Surrogate-model predictions

formula & symmetry & system & method & remark & result \\
\hline
beta-Ga2O3 & - & Cr_i–Mo_Ga complex & ML-HSE06 & - & pair binding energy (Mo_Ga[0] + Cr_i[1+] -> (Mo_Ga–Cr_i)[1+], positive if bound) 0.45 eV \\
2H-WSe2 & P63/mmc, No. 194 & Li_W–Be_W complex & ML-predicted HSE06 & - & pair binding energy (Be_W[1-] + Li_W[1-] -> (Be_W–Li_W)[2-], positive if bound) 1.07 eV \\
theta-Al2O3 & C2/m & Si on Al's site next to Y on Al's site & ML-predicted HSE06 & shallow levels aren't counted & (1+/1-) defect level below the bottom of the conduction band 0.64 eV \\
wurtzite GaN & - & Co interstitial migration, triply positive & surrogate HSE06 & - & migration barrier 2.08 eV \\
hafnon (HfSiO4) & - & Si_Hf–Sc_Si complex & surrogate HSE06 & - & pair binding energy (Sc_Si[0] + Si_Hf[1+] -> (Sc_Si–Si_Hf)[1+], positive if bound) 1.44 eV \\
rhombohedral LaAlO3 & R-3c & Ta on La's site next to W on La's site & ML-estimated HSE06 & - & pair binding energy (Ta_La[1+] + W_La[1+] -> (Ta_La–W_La)[2+], positive if bound) 0.45 eV \\
Si2N2O & Cmc21, No. 36 & Te_O–Ga_Si complex & estimated HSE06 & - & pair binding energy (Fermi level at the conduction band minimum, positive if bound) -0.79 eV \\
diamond cubic Si & Fd-3m & Mg on Si's site next to Se on Si's site & ML-HSE06 & - & pair binding energy (Fermi level at the conduction band minimum, positive if bound) 1.79 eV \\
bixbyite In2O3 & - & C_O–C_In complex & ML-HSE06 & - & pair binding energy (C_In[1+] + C_O[4+] -> (C_In–C_O)[5+], positive if bound) 1.97 eV \\
2H-MoS2 & P63/mmc & Ba on Mo's site next to C on Mo's site & surrogate HSE06 & - & pair binding energy (Ba_Mo[1-] + C_Mo[1-] -> (Ba_Mo–C_Mo)[2-], positive if bound) 1.5 eV \\
wurtzite BeO & - & V_Be-mediated Ti_Be diffusion, net charge 0 & ML-estimated HSE06 & - & migration barrier 2.39 eV \\
C & Fd-3m & Sn on C's site next to interstitial vanadium (V, which isn't a vacancy) & ML-estimated HSE06 & - & pair binding energy (neutral defects, positive if bound) 1.42 eV \\
InP & F-43m & I migration by the interstitial mechanism, zinc-blende, charge +1 & surrogate r2SCAN & - & migration barrier 1.07 eV \\
α-quartz SiO2 & P3221, No. 154 & Li_i–H_i complex & estimated HSE06 & - & pair binding energy (H_i[1+] + Li_i[1+] -> (H_i–Li_i)[2+], positive if bound) -1.15 eV \\
3C-SiC & - & O_C–Au_C complex & ML-HSE06 & - & pair binding energy (Au_C[0] + O_C[2+] -> (Au_C–O_C)[2+], positive if bound) 0.88 eV \\
InGaZnO4 & P2/m, No. 10 & Mn_i–Mg_Zn complex, atomically ordered alloy & ML-HSE06 & - & pair binding energy (neutral defects, positive if bound) 0.04 eV \\